Approximate values: calculated results with some random noise added.

According to approximate r²SCAN, the energy at the top of the highest solute-atom jump for migration of the Co_Ni–Vac_Ni pair in Ni equals 0.8 eV.
The approximate r²SCAN number for the change in the band offsets of InAs relative to GaSb of P substituting for Sb at the InAs/GaSb(001) heterointerface (0.66 x 10^14 cm^-2) is -0.01 eV.
Approximate HSE06 with spin–orbit coupling predicts the ΦBn shift for P for Si in plane 5 (site 3, with 4 Si as neighbours) at a contact of amorphous Ti0.50(Si,Ge)0.50 on Si0.5Ge0.5, wide sample 4 to be -0.25 eV.
The approximate r2SCAN+rVV10 with HSE06 band edges number for the valence band discontinuity ΔEv (positive if higher in SnSe₂) of 1L-PdS₂/1L-SnSe₂ (remark: this method failed a lab check: barrier for holes) is about -0.4 eV.
The approximate r2SCAN+rVV10 with HSE06 band edges result for the electron injection barrier of the HfGe₂(010) [Cmcm]/BN(110) [F4̄3m] contact (remark: this method failed a lab check: a barrier's change between two metals on one substrate) is 2.53 eV.
Q: What is the approximate r2SCAN+rVV10 work per unit area to separate the interface into two free surfaces for PtAl(110) [P2₁3] covered by Hf₅Ge₃(101̄0) [P6₃/mcm]? A: about 3.86 J/m².
The E_bind (energy released on pairing) for (F_O-Zr_Y) (q = 0) from F_O (q = -1) + Zr_Y (q = +1) obtained with approximate PBE0 for a F-on-O substitution complexed with a Zr-on-Y substitution in cubic Y₂O₃ (Ia3̄) is 0.47 eV.
For a Be-on-Ga substitution complexed with a Ti-on-Ga substitution in β-Ga₂O₃, the approximate r²SCAN (0/-1) charge transition level above the VBM is about 3.40 eV.
[approximate r2SCAN+rVV10 with HSE06 band edges] The conduction band discontinuity ΔEc (positive if higher in HfNBr) for 1L-HfNBr/1L-phosphorene is -0.18 eV.
Entry for As migration by the interstitial mechanism in YOF (R-3m, rhombohedral, charge -1) (remark: The lowest form's or the saddle's largest moves, in the smaller cell and then in HSE06, add up to over 0.8 Å, so HSE06's value is less sure): approximate r²SCAN migration barrier in all three dimensions = about 0.9 eV.
